| Compound | Symmetry | Theory | Result |
|---|---|---|---|
| LaYO3 | #73 | ML-DFT (r2SCAN) | direction-averaged coefficient of linear thermal expansion (CLTE) at 300 K 7.2 ppm/K |
| Dy4Sc2Zn3O12 | I212121 | ML-r2SCAN, quasi-harmonic to first order | r2SCAN-calculated average linear thermal expansivity at T = 300 K 7.2 ppm/K |
| ordered Mg0.8Zn0.2S | #87 | ML-r2SCAN, quasi-harmonic to first order | r2SCAN-calculated average linear thermal expansivity at T = 300 K 16.6 ppm/K |
| Sr3Zn5 | #63 | ML-r2SCAN, quasi-harmonic to first order | r2SCAN-calculated average linear thermal expansivity at T = 300 K 21.5 ppm/K |
| MoB | #63 | ML-r2SCAN, quasi-harmonic to first order | r2SCAN-calculated average linear thermal expansivity at T = 300 K 5.6 ppm/K |
| FeRuB2 | #59 | ML-r2SCAN, quasi-harmonic to first order | r2SCAN-calculated average linear thermal expansivity at T = 300 K 6.9 ppm/K |
| NbGaSe | #166 | ML-r2SCAN+rVV10, quasi-harmonic to first order | r2SCAN-calculated average linear thermal expansivity at T = 300 K 10.3 ppm/K |
| LaGe6Pd10Rh3 | #164 | ML-r2SCAN, quasi-harmonic to first order | r2SCAN-calculated average linear thermal expansivity at T = 300 K 12.4 ppm/K |
| Li4In2SiTcW9 | Cm | ML-r2SCAN, quasi-harmonic to first order | r2SCAN-calculated average linear thermal expansivity at T = 300 K 7.7 ppm/K |
| Zr9C3Se8O4 | #6 | ML-DFT (r2SCAN) | direction-averaged coefficient of linear thermal expansion (CLTE) at 300 K 8.7 ppm/K |
| NiFePd2 | #4 | ML-r2SCAN, quasi-harmonic to first order | r2SCAN-calculated average linear thermal expansivity at T = 300 K 13.4 ppm/K |
| Ni2Al5 | P63/mmc | ML-DFT (r2SCAN) | direction-averaged coefficient of linear thermal expansion (CLTE) at 300 K 10.6 ppm/K |
| Sr4IrS6 | Cmcm | ML-DFT (r2SCAN) | direction-averaged coefficient of linear thermal expansion (CLTE) at 300 K 14.2 ppm/K |
| LaRh3O6 | Ia-3 | ML-DFT (r2SCAN) | direction-averaged coefficient of linear thermal expansion (CLTE) at 300 K 5.8 ppm/K |
| ordered ZrSn0.125Ge0.875 | #2 | ML-r2SCAN, quasi-harmonic to first order | r2SCAN-calculated average linear thermal expansivity at T = 300 K 9.2 ppm/K |
| Y2Ge2O7 | #12 | ML-DFT (r2SCAN) | direction-averaged coefficient of linear thermal expansion (CLTE) at 300 K 1.9 ppm/K |